# Output of a DFT surrogate for possibly hypothetical materials

Crystal & Space group & Method & E$_g$ (r2SCAN+SOC) [eV] \\
\hline
Rb$_3$MgSn$_2$Cl$_9$ & P$\bar{3}$m1 & ML-r2SCAN+SOC & 2.60 \\
Te4S2 & C2/m & ML-r2SCAN+SOC & 0.47 \\
La$_2$O$_2$Se & I4/mmm & ML-r2SCAN+SOC & 2.90 \\
NaPbB$_5$O$_9$ & P2$_1$/c & ML-r2SCAN+SOC & 4.76 \\
SrGeV$_2$O$_8$ & C2/m & ML-r2SCAN+SOC & 3.49 \\
SrCaCl$_4$ & P2/c & ML-r2SCAN+SOC & 6.08 \\
K$_2$CeSc$_2$S$_6$ & C2/m & ML-r2SCAN+SOC & 1.30 \\
Ba2ZnH4 & I4/mmm & ML-r2SCAN+SOC & 1.09 \\
Ca$_2$(OH)$_2$FBr & P2$_1$3 & ML-r2SCAN+SOC & 5.62 \\
C$_{12}$H$_{22}$S$_6$O$_{10}$ & P$\bar{1}$ & ML-r2SCAN+SOC & 3.70 \\
Ag$_2$Zr$_3$OF$_{12}$ & R$\bar{3}$m & ML-r2SCAN+SOC & 3.48 \\
U(PO$_4$)F$_2$ & Pmmn & ML-r2SCAN+SOC & 1.45 \\